All results below come from a machine-learned surrogate that estimates what the named method would give; none is a calculation or measurement. Some random noise has been added.

With the ML-estimated HSE06 functional, the binding energy (separated minus paired, all defects neutral) for the nearest-neighbour configuration of the Mn interstitial and an interstitial Hf atom in SnO2 (P42/mnm) works out to 0.0 eV.
The binding energy (energy released when two neutral defects form a neutral pair) obtained with ML-estimated HSE06 for one Zr atom in an interstitial position as a nearest neighbour of substitutional Sb on the Sn site in rutile SnO2 is 0.34 eV.
Within the ML-estimated HSE06 approximation, the complex binding energy (sum of the two neutral formation energies minus that of the neutral pair) for the nearest-neighbour pair of one Pt atom in an interstitial position and substitutional Br on the C site in 3C-SiC takes the value about 1.4 eV.
[ML-estimated HSE06] The pair stabilization energy (energy saved by combining two neutral defects into a neutral complex) for a single N interstitial paired with Fe on the Ce sublattice at nearest-neighbour distance in fluorite CeO2 is 2.8 eV.
For Si substituting for Ti and the V_O defect in adjacent positions in the rutile TiO2 lattice (remark: all defects neutral), we find the ML-estimated HSE06 defect-pair binding energy to be about 0.7 eV.
Within ML-estimated HSE06, the neutral-pair binding energy (positive when the pair is more stable than its separate neutral parts) for the first-neighbour pair formed by the Ni_Ga substitutional defect and substitutional Mg on the Ga site in zinc-blende GaAs comes to 0.11 eV.
The ML-estimated HSE06 pair binding strength (energy by which the neutral pair lies below its separate neutral constituents) for a defect pair in 3C-SiC with the V_C defect next to one Ta atom in place of a host Si atom is 1.8 eV.
For the pairwise binding energy of the 1NN complex of the S interstitial with Sb occupying one Ge site in quartz-type GeO2 (remark: all defects neutral), ML-estimated HSE06 yields 3.20 eV.
The short answer is that the ML-estimated HSE06 pair stabilization energy (energy saved by combining two neutral defects into a neutral complex) for a pair of adjacent defects in HfO2 (P21/c) comprising Li at an interstitial site and the B_i defect is 0.1 eV.
